B4Be2Y3 in No. 164 / ML-r2SCAN / shear modulus G 74 GPa